Estimated by a model fitted to DFT

Q: What does surrogate HSE06 give for a nearest-neighbor pair of a Sr_In substitution and Sr at an In site in InGaZnO4 in P2/m (an ordered alloy)?
A: The binding energy for all-neutral constituents is 0.38 eV.

Q: What does ML-HSE06 give for a nearest-neighbor pair of substitutional Nb on the Hf sublattice and Cu replacing a Hf atom in o-HfO2 in Pca21?
A: The binding energy (attraction positive) for Cu_Hf(-3) + Nb_Hf(-1) → Cu_Hf–Nb_Hf(-4) is -0.21 eV.

Task: estimate the estimated HSE06 result for substitutional Se on the O sublattice paired with a Na interstitial in β-Ga2O3.
Answer: binding energy (positive if they attract) (Se_O(0) + Na_i(+1) → Se_O–Na_i(+1)) 0.08 eV

Task: estimate the ML-estimated HSE06 result for the F_O substitutional defect directly beside Ca on the Al sublattice in α-Al2O3.
Answer: binding energy of the pair in charge state 0 0.96 eV